Surrogate-model predictions

Calculations on Vac_{C}-mediated S_{C} diffusion in SiC in P63mc (4H, 1+ charge state) with estimated r²SCAN yield a migration barrier of 4.49 eV. Calculations on La on Zr's site next to interstitial Zr in monoclinic ZrO2 in P21/c with ML-predicted HSE (remark: shallow levels aren't counted) yield a (1+/2+) level relative to the valence band maximum of 3.59 eV. Calculations on an I atom occupying a N lattice site adjacent to a Mn atom occupying a Ga lattice site in GaN with ML-HSE yield a pair binding energy (> 0 is attractive) for EF at the VBM of -0.41 eV. With surrogate HSE, we obtain for a Sc atom occupying a Hf lattice site adjacent to an interstitial Fe atom in HfO2 in Pca21 (remark: shallow levels aren't counted) a (0/1+) level's depth below the conduction band minimum of 3.17 eV.